Task: estimate the ML-r²SCAN result for Cs6BO (space group C2/c, No. 15).
Answer: Drude plasma frequency calculated with r2SCAN 1.8 eV

Q: What does ML-r²SCAN give for a dilute Hf solute in face-centered cubic palladium?
A: The solution energy E_sol (elemental solute reference) is -3.8 eV.

Q: What does ML-r²SCAN give for MgPt3Si2 (space group Pna2_1, No. 33)?
A: The orientation-averaged linear expansion coefficient α(300 K) is 10 ppm/K.

Q: What does ML-r²SCAN give for glassy tungsten phosphorus niobium oxide (W0.65P0.24Nb0.11O2.825) (remark: a learned potential made the glass)?
A: The static dielectric constant is 10.

Q: What does ML-r2SCAN+rVV10 give for glassy titanium tantalum oxide (Ti0.67Ta0.33O2.165) (remark: a learned potential made the glass)?
A: The Young's modulus E is 108 GPa.

Q: What does ML-r²SCAN give for CsRb2LaF6 (space group R3, No. 146)?
A: The estimated bandgap is 6.5 eV.

Q: What does ML-HSE give for ZrTiCSe (space group P63mc)?
A: The estimated bandgap is 0.0 eV.

Task: estimate the ML-HSE06 with spin–orbit coupling result for In0.0625Al0.8125Ga0.125N/Al0.375Ga0.625N on GaN(10−10) (remark: this method failed a lab check).
Answer: conduction band discontinuity ΔEc (positive if higher in Al0.375Ga0.625N) -0.3 eV